These calculated values have been blurred a little, so none is exact.

Applied to a-Al₂O₃ covered by Ir₃Pt (remark: a learned potential made the glass; doubtful), approximate r2SCAN with HSE06 band edges gives the p-type Schottky barrier as about 3.23 eV.
For the upper-bound estimate of the three-dimensional migration energy barrier for Alᵢ migration in hexagonal La₂O₃ (P3̄m1, charge state +3) (remark: The lowest form distorts the whole of the smaller supercell, so paths through it had only the larger one's lighter search; The lowest form's or the saddle's largest moves, in the smaller cell and then in HSE06, add up to over 0.8 Å, so HSE06's value is less sure), the approximate r2SCAN value is 2.70 eV.
Entry for C on O's site next to Sn on Ga's site in beta-Ga2O3 (C2/m): approximate r2SCAN lowest calculated energy vs. the NN pair (charge -1, separation 3.64 Å) = about 0.74 eV.
Q: What is the approximate r2SCAN (Ansatz, relaxing) E_seg per defect for the (110) twist grain boundary (Σ = 3) of Cu with its lattice site of large atomic volume left vacant? A: about -0.56 eV.
Applied to F on O's site next to interstitial H in cubic Y2O3 (Ia-3), approximate HSE06 gives the (2+/0) defect level above the top of the valence band as about 3.27 eV.
Modelling MgI2 on ZrSe2 (remark: this method failed a lab check: barrier for holes) with approximate r2SCAN+rVV10 with HSE06 band edges, one finds that the valence band offset (bottom layer relative to the top layer) is about 0.79 eV.
If you need the lowest calculated energy vs. the NN pair (charge +2, separation 3.08 Å) for O_N-Ge_Al in wurtzite AlN (P6₃mc), approximate r2SCAN gives about -0.7 eV.
Question: For Ga_Al-Ga_Al in α-Al₂O₃, what is the E_b (energy released on pairing) for neutral defects in approximate HSE06? Answer: 0.22 eV.
Method: approximate r2SCAN; property: unrelaxed work of separation; structure: a-Al₂O₃ covered by crystalline Mo₃Nb, with 2 interfacial O atoms per nm² (remark: a learned potential made the glass); value: 2.14 J/m^2.
The table lists the approximate r2SCAN peak energy of the highest guest-atom jump for Al migration by the vacancy mechanism in HfO2 (Pca21, polar orthorhombic, on Hf's site, paired with a vacancy of Hf, charge -5) (remark: The guest and the vacancy have formal charges of one sign, so they may repel, and be kept together only by the definition) as about 1.6 eV.
The approximate HSE06 functional places the migration energy along [0 1 0] for Niᵢ migration in β-Ga₂O₃ (C2/m, charge state +1, unpaired electrons: 1) at 0.20 eV.
For a system consisting of the Re–vacancy pair moving on the Ni sublattice in fcc Ni (Fm3̄m), the approximate r2SCAN solute-vacancy binding energy (positive = attractive) is about 0.01 eV.
The approximate HSE06 data give the E_b (energy released on pairing) for neutral defects for Si_Hf-Si_Hf in monoclinic HfO₂ (P2₁/c) as about 0.54 eV.
Within approximate PBE0, the E_b (energy released on pairing) for (N_O–V_O)⁵⁺ from N_O³⁺ + V_O²⁺ for N on O's site next to a vacancy of O in cubic Y2O3 (Ia-3) (remark: N_O–v_O(+5) may not be converged) comes to -1.09 eV.
Note on Kᵢ migration in monoclinic HfO₂ (P2₁/c, charge state +1): E_m in the (1̄ 0 2) plane (upper bound) with approximate r2SCAN is about 2.61 eV.
When Sb in place of N at the interface of In0.25Ga0.75N on GaN(0001) (2.85×10¹⁴ per cm²) is treated with approximate r2SCAN, the substitutional impurity energy on the nitrogen site in the bulk region of GaN, referenced to the principal interface site is 0.7 eV.
The approximate HSE06 prediction for the 2D migration barrier in the (0 0 1) plane of the Fe–vacancy pair moving on the Al sublattice in wurtzite AlN (P6₃mc, charge state -3, unpaired electrons: 5) is 2.01 eV.
In the approximate r2SCAN description of Cᵢ migration in bixbyite Sc₂O₃ (Ia3̄, charge state -2), the three-dimensional migration energy is 2.4 eV.
